Q: What does ML-r2SCAN+rVV10 give for CaAu2CdSb in P2_1/m?
A: The reflectivity (633 nm) is 51.4 %.

Task: estimate the ML-r2SCAN result for Sc3Al3In3Sn2Rh6 in P3m1.
Answer: reflectivity (633 nm) 50.0 %

Q: What does ML-r2SCAN give for In3Ag in P4/mmm?
A: The reflectivity (633 nm) is 86.8 %.

Task: estimate the ML-r2SCAN result for NiAgSb4 in P2_1/c.
Answer: reflectivity (633 nm) 66.5 %

Q: What does ML-r2SCAN give for Y2Rh2Ga in C2/c?
A: The reflectivity (633 nm) is 52.0 %.

Task: estimate the ML-r2SCAN+rVV10 result for Ba9SrScCd3Sb4 in C2/m.
Answer: reflectivity (633 nm) 35.8 %

Q: What does ML-r2SCAN give for MgBi2Zn5 in Pbam?
A: The reflectivity (633 nm) is 68.2 %.

Q: What does ML-r2SCAN give for Mg3Nb2Mn3 in Immm?
A: The reflectivity (633 nm) is 59.6 %.

Task: estimate the ML-r2SCAN result for Ti2CrIr2AgIn2 in P-6m2.
Answer: reflectivity (633 nm) 52.8 %

Task: estimate the ML-r2SCAN result for Zn4Cr6Co3MoRh8 in P3m1.
Answer: reflectivity (633 nm) 63.0 %

Task: estimate the ML-r2SCAN result for Sm2Pd2P in P4/mbm.
Answer: reflectivity (633 nm) 49.3 %

Task: estimate the ML-r2SCAN result for Sr2RuSe3 in P6_3/mmc.
Answer: reflectivity (633 nm) 30.5 %

Task: estimate the ML-r2SCAN result for BaPtIn2Ge in I4mm.
Answer: reflectivity (633 nm) 55.2 %

Q: What does ML-r2SCAN+rVV10 give for Zr3SbS8 in R-3m?
A: The reflectivity (633 nm) is 32.7 %.

Q: What does ML-r2SCAN give for Y2NdAgC in P4/mmm?
A: The reflectivity (633 nm) is 41.4 %.

Task: estimate the ML-r2SCAN result for TiP3 in Imm2.
Answer: reflectivity (633 nm) 48.7 %

Q: What does ML-r2SCAN give for SiIn in Cmcm?
A: The reflectivity (633 nm) is 59.2 %.

Task: estimate the ML-r2SCAN result for YNiZn11 in C2/m.
Answer: reflectivity (633 nm) 58.5 %

Q: What does ML-r2SCAN give for La6Pt5Au in Immm?
A: The reflectivity (633 nm) is 52.7 %.

Task: estimate the ML-r2SCAN result for CaYAg2 in P4/mmm.
Answer: reflectivity (633 nm) 53.2 %

Q: What does ML-r2SCAN give for Ca8TiSn3B8Rh20 in P4/mmm?
A: The reflectivity (633 nm) is 49.2 %.

Q: What does ML-r2SCAN give for MgCu2Ga3 in Immm?
A: The reflectivity (633 nm) is 74.7 %.

Task: estimate the ML-r2SCAN result for YRhAgGa2 in P4/nmm.
Answer: reflectivity (633 nm) 61.9 %

Task: estimate the ML-r2SCAN result for Sr2LaIr in Pnma.
Answer: reflectivity (633 nm) 47.6 %